Estimates, from a fitted model

compound | ML-estimated elastic constant C11 [gigapascals]
GeC: 399
Ir2Pd3Sn: 299
Pt5Si2Tm: 275
W3CdI2Cl18: 19.5
AgY4Cs7Br20: 29.0
AgNb3: 276
cesium strontium chloride (CsSrCl3): 46.8
Cr2NaRb3O8: 56
Fe0.35Ni0.65: 245
Ir3Sn: 391
Ar0.9B0.1: 10.2
Nb1.0152Ta0.1128S2: 175
CrGa2: 133
As2Cr: 208
CrNbS: 260
MoSe1.98S0.02 (P63/mmc): 192
Sn0.76Si0.19S (P63mc): 50.0
Rh3Ga: 271
CeCrTe3: 88
Tc0.25Re0.75 (P63/mmc): 574
SScO2: 152
Gd6Mg23: 65
Cs6K4Pt5Br26: 18.5